Machine-learning estimates, not calculations

Q: What does surrogate r2SCAN+rVV10 give for I4_1/amd Mo2N(001)/P6_3/mmc MoTe2(0001) (remark: this method failed a lab check: work of separation)?
A: The work of separation per unit area is 1.2 J m-2.

Q: What does surrogate r2SCAN+rVV10 give for Fd-3m ZrW2(111)/P-3m1 SrMg2Bi2(0001) (remark: this method failed a lab check: work of separation)?
A: The work of separation per unit area is 2.68 J m-2.

Task: estimate the surrogate r2SCAN+rVV10 result for Fm-3m NdS(100)/Fm-3m Au(111).
Answer: work of separation per unit area 1.75 J m-2

Q: What does surrogate r2SCAN+rVV10 give for I4/mmm NbPd3(101)/P6_3/m Si3N4(10-10) (remark: this method failed a lab check: work of separation)?
A: The work of separation per unit area is 3.5 J m-2.

Q: What does surrogate r2SCAN+rVV10 give for the Si-terminated V3Si(111)–Sc(0001) interface (remark: this method has passed no lab check, and failed one on pairs that react)?
A: The interface separation energy is 3.57 J m-2.

Q: What does surrogate r2SCAN+rVV10 give for the MgF2(101)–Li(110) interface (remark: this method failed a lab check: a work of adhesion's change between two substrates)?
A: The interface separation energy is 0.74 J m-2.

Task: estimate the surrogate r2SCAN+rVV10 result for Pm-3m YbHg(110)/I23 Bi12SiO20(110) (remark: this method failed a lab check: work of separation).
Answer: work of separation per unit area 2.26 J m-2

Task: estimate the surrogate r2SCAN+rVV10 result for R-3m Ba3As2O8(01-12)/R-3m Sr3V2O8(01-12).
Answer: work of separation per unit area 1.75 J m-2

Task: estimate the surrogate r2SCAN+rVV10 result for I4/mmm ZrAl3(001)/P4/mmm MnPt(001).
Answer: work of separation per unit area 4.54 J m-2

Task: estimate the surrogate r2SCAN+rVV10 result for Pm-3m LuPd(110)/Im-3m Ta(110).
Answer: work of separation per unit area 3.74 J m-2

Task: estimate the surrogate r2SCAN+rVV10 result for Fm-3m K2Pt(110) on Pca21 ZrO2(100).
Answer: work of separation per unit area 0.97 J m-2

Q: What does surrogate r2SCAN+rVV10 give for P6/mmm YCu5(11-21)/Pnnm Pd2B(010)?
A: The work of separation per unit area is 3.19 J m-2.

Task: estimate the surrogate r2SCAN+rVV10 result for Ru(0001) on W2B(101) (CuAl2 structure) (remark: this method has passed no lab check, and failed one on pairs that react).
Answer: interface separation energy 5.5 J m-2

Task: estimate the surrogate r2SCAN+rVV10 result for Fm-3m ScB12(100)/Fd-3m ScNi2(100).
Answer: work of separation per unit area 4.23 J m-2

Q: What does surrogate r2SCAN+rVV10 give for Fd-3m NdPt2(110)/P6_3/mmc AlTi4N3(0001)?
A: The work of separation per unit area is 4.27 J m-2.

Task: estimate the surrogate r2SCAN+rVV10 result for P6_3/mmc Zr(10-10)/Fm-3m NbC(100).
Answer: work of separation per unit area 3.63 J m-2

Q: What does surrogate r2SCAN+rVV10 give for Fm-3m ThGe(100)/Pm-3m BaNbO3(110)?
A: The work of separation per unit area is 1.72 J m-2.

Task: estimate the surrogate r2SCAN+rVV10 result for the rutile-type GeO2(101)–V(110) interface (remark: this method failed a lab check: a work of adhesion's change between two substrates).
Answer: interface separation energy 5.23 J m-2

Q: What does surrogate r2SCAN+rVV10 give for Fd-3m ZnCr2O4(110) on Cmc21 BaMgF4(010)?
A: The work of separation per unit area is 0.89 J m-2.

Task: estimate the surrogate r2SCAN+rVV10 result for I-42d CuBS2(110)/P6_3/mmc MoSe2(0001).
Answer: work of separation per unit area 0.3 J m-2

Task: estimate the surrogate r2SCAN+rVV10 result for La(111) on AlPO4(10−12) (berlinite structure) (remark: this method failed a lab check: a work of adhesion's change between two substrates).
Answer: interface separation energy 1.73 J m-2

Q: What does surrogate r2SCAN+rVV10 give for Pnnm CuSe2(001)/Pm-3m NbRh3(100)?
A: The work of separation per unit area is 3.6 J m-2.

Q: What does surrogate r2SCAN+rVV10 give for the Nb-terminated NbB2(0001)–Ni(111) interface (remark: this method has passed no lab check, and failed one on pairs that react)?
A: The interface separation energy is 5.31 J m-2.

Q: What does surrogate r2SCAN+rVV10 give for Fm-3m Cu(111) on R-3m PtTe(0001)?
A: The work of separation per unit area is 1.51 J m-2.

Q: What does surrogate r2SCAN+rVV10 give for I4/mmm ZrAl3(001)/F-43m GaAs(100) (remark: this method failed a lab check: work of separation)?
A: The work of separation per unit area is 1.94 J m-2.

Task: estimate the surrogate r2SCAN+rVV10 result for Pa-3 CuS2(110)/P2_1/m ZrTe3(001).
Answer: work of separation per unit area 0.35 J m-2

Q: What does surrogate r2SCAN+rVV10 give for P63/mmc Er(10-10) on Fm-3m ScS(100)?
A: The work of separation per unit area is 1.62 J m-2.

Q: What does surrogate r2SCAN+rVV10 give for Pnma Ni2Ge(100)/I4_1/a SrWO4(112) (remark: this method failed a lab check: work of separation)?
A: The work of separation per unit area is 0.98 J m-2.

Task: estimate the surrogate r2SCAN+rVV10 result for P2_13 RuSi(110)/C2/c SrGa4O7(001).
Answer: work of separation per unit area 2 J m-2

Q: What does surrogate r2SCAN+rVV10 give for P4_2/n Zr3Si(100)/Pm-3m LuMg(110)?
A: The work of separation per unit area is 2.69 J m-2.

Task: estimate the surrogate r2SCAN+rVV10 result for I4/mmm In(101)/I4/mmm Ba2SnO4(001) (remark: this method failed a lab check: work of separation).
Answer: work of separation per unit area 0.76 J m-2

Task: estimate the surrogate r2SCAN+rVV10 result for Im-3m Cs(110)/Fm-3m Au(100).
Answer: work of separation per unit area 1.22 J m-2